Estimates for ideal, clean interfaces

F-43m HfPdSn(100) on R-3m LaCuO2(01-12) by ML-predicted r2SCAN+rVV10 => work per unit area to separate the interface into two free surfaces 1.6 J/m²
Pd(100) [Fm-3m]/GaSe(0001) [P63/mmc] junction by ML-predicted r2SCAN+rVV10 (remark: this method failed a lab check: work of separation) => work per unit area to separate the interface into two free surfaces 1.1 J/m²
Y(0001) on B-ended MoB2(0001) (rhombohedral MoB2 structure) by ML-predicted r2SCAN+rVV10 (remark: this method has passed no lab check, and failed one on pairs that react) => reversible work per unit area to separate the interface into two free surfaces 4.5 J/m²
Mo2GaC(10-12) [P63/mmc]/Pt6Si5(001) [P21/m] junction by ML-predicted r2SCAN+rVV10 => work per unit area to separate the interface into two free surfaces 3.1 J/m²